Estimates, from a fitted model

For each compound: ML-estimated Debye characteristic temperature [kelvins]; ML-estimated melting point [kelvin]
MnSbCu2 is 226 1089
ZrGe0.08Sn0.92Ir is 278 1941
BaInMn is 164 1036
TaGeAs is 390 1842
Nb0.9Ti0.1N is 557 2523
Hf0.95Cr0.05Ge2Ga4 is 280 886
Cs3Pd2Cl8 is 134 708
Hf5Sn1.9Ru1.1 is 239 2112
Al9Se8Tm26 is 253 1797
LaCo0.9Nb0.1O3 is 415 1956
Pb1.53Bi0.47Pd is 157 782
Fe1.51Ga0.49 is 369 1552
Ta0.7Re0.3 is 312 3051
KFe2P2 is 341 1404
LaCu0.4Te1.98S0.02 is 213 1539
NbTaW is 291 2861
ScP3Ru3 is 418 1815
cobalt phosphoselenide (CoPSe) is 507 1474
Ca3Zn2Br2O4 is 322 1437
SrPtP is 259 1710
CeMn2B6 is 742 2440
HfPd1.99Rh0.01Sn (space group I4/mmm) is 207 1831
Nb2InH6 is 335 921
Pt4Sb8.29Ge3.71 is 233 1059